# Properties predicted by machine learning for materials that may not exist (not first-principles results)

tetragonal Ir3Pd (P4_2/mnm, tetragonal), neutral Ir monovacancy (VIr), Ir-rich by ML-r2SCAN -> formation energy 1.3 eV
PrN(100) [Fm-3m] deposited on ZrGeTe4(010) [Cmc2_1] by ML-r²SCAN+rVV10 with HSE06 band edges (remark: 4f levels left out) -> valence band offset (film relative to the substrate) -0.1 eV
amorphous HfSiO4 with a crystalline PdW overlayer by ML-r2SCAN (remark: a learned potential made the glass; this method failed a lab check) -> effective work function of the metal on the dielectric 4.6 eV
tetragonal TiFe2Sr3O8 (P4/mmm, tetragonal) by ML-r²SCAN+U -> average electron effective mass 1.9 m_0